Approximate values from a learned model for real and hypothetical materials.

When O in the Ir matrix (T = 450 K) is calculated with ML-r²SCAN, the free energy change per solute atom on segregation from the bulk to grain boundaries is -1.4 eV.
When Ga in Cu at 650 K is calculated with ML-r²SCAN, the free energy change per solute atom on segregation from the bulk to grain boundaries is -0.2 eV.
We ran ML-r²SCAN on Ir in the Al matrix (T = 900 K) and found that its free energy change per solute atom on segregation from the bulk to grain boundaries is -0.6 eV.
We ran ML-r²SCAN on N in the W matrix (T = 500 K) and found that its free energy change per solute atom on segregation from the bulk to grain boundaries is -2.9 eV.
When Zn in the Ag matrix (T = 700 K) is calculated with ML-r²SCAN, the free energy change per solute atom on segregation from the bulk to grain boundaries is -0.1 eV.
We ran ML-r²SCAN on Ca in Cu at 850 K and found that its free energy change per solute atom on segregation from the bulk to grain boundaries is -1.3 eV.
We ran ML-r²SCAN on Mn in the Ni matrix (T = 400 K) and found that its free energy change per solute atom on segregation from the bulk to grain boundaries is -0.2 eV.
When K solute in hcp Co at 550 K is calculated with ML-r²SCAN, the free energy change per solute atom on segregation from the bulk to grain boundaries is -1.8 eV.
We ran ML-r²SCAN on Cd solute in hcp Co at 550 K and found that its free energy change per solute atom on segregation from the bulk to grain boundaries is -0.6 eV.
When Co in hcp Co at 500 K is calculated with ML-r²SCAN, the free energy change per solute atom on segregation from the bulk to grain boundaries is -0.1 eV.
We ran ML-r²SCAN on Al in the Ta matrix (T = 750 K) and found that its free energy change per solute atom on segregation from the bulk to grain boundaries is -0.6 eV.
When Ca in the Al matrix (T = 700 K) is calculated with ML-r²SCAN, the free energy change per solute atom on segregation from the bulk to grain boundaries is -1.1 eV.
We ran ML-r²SCAN on Hf solute in hcp Co at 900 K and found that its free energy change per solute atom on segregation from the bulk to grain boundaries is -0.7 eV.
We ran ML-r²SCAN on F in the Ti matrix (T = 550 K) and found that its free energy change per solute atom on segregation from the bulk to grain boundaries is -0.2 eV.
We ran ML-r²SCAN on Sn in the Ag matrix (T = 450 K) and found that its free energy change per solute atom on segregation from the bulk to grain boundaries is -0.2 eV.
We ran ML-r²SCAN on Tl in Ni at 600 K and found that its free energy change per solute atom on segregation from the bulk to grain boundaries is -1.0 eV.
When N in the Al matrix (T = 900 K) is calculated with ML-r²SCAN, the free energy change per solute atom on segregation from the bulk to grain boundaries is -0.3 eV.
When K in Pd at 800 K is calculated with ML-r²SCAN, the free energy change per solute atom on segregation from the bulk to grain boundaries is -0.9 eV.
When N in the Au matrix (T = 900 K) is calculated with ML-r²SCAN, the free energy change per solute atom on segregation from the bulk to grain boundaries is -0.3 eV.
When Zn in Ni at 650 K is calculated with ML-r²SCAN, the free energy change per solute atom on segregation from the bulk to grain boundaries is -0.2 eV.
When I in the Mo matrix (T = 700 K) is calculated with ML-r²SCAN, the free energy change per solute atom on segregation from the bulk to grain boundaries is -1.7 eV.
We ran ML-r²SCAN on Mo in the Al matrix (T = 800 K) and found that its free energy change per solute atom on segregation from the bulk to grain boundaries is -0.3 eV.
When Au in the Cu matrix (T = 550 K) is calculated with ML-r²SCAN, the free energy change per solute atom on segregation from the bulk to grain boundaries is -0.3 eV.
We ran ML-r²SCAN on Au in Ir at 900 K and found that its free energy change per solute atom on segregation from the bulk to grain boundaries is -0.7 eV.
We ran ML-r²SCAN on Be in the Rh matrix (T = 600 K) and found that its free energy change per solute atom on segregation from the bulk to grain boundaries is -0.6 eV.
When Cd in W at 750 K is calculated with ML-r²SCAN, the free energy change per solute atom on segregation from the bulk to grain boundaries is -1.4 eV.
We ran ML-r²SCAN on As in hcp Co at 450 K and found that its free energy change per solute atom on segregation from the bulk to grain boundaries is -0.5 eV.
When I in the Ag matrix (T = 450 K) is calculated with ML-r²SCAN, the free energy change per solute atom on segregation from the bulk to grain boundaries is -0.7 eV.
When Cr in the Ru matrix (T = 750 K) is calculated with ML-r²SCAN, the free energy change per solute atom on segregation from the bulk to grain boundaries is -0.2 eV.
When In in the Ni matrix (T = 800 K) is calculated with ML-r²SCAN, the free energy change per solute atom on segregation from the bulk to grain boundaries is -0.7 eV.
When S in the Ru matrix (T = 700 K) is calculated with ML-r²SCAN, the free energy change per solute atom on segregation from the bulk to grain boundaries is -1.6 eV.
When Pb in Ru at 550 K is calculated with ML-r²SCAN, the free energy change per solute atom on segregation from the bulk to grain boundaries is -1.0 eV.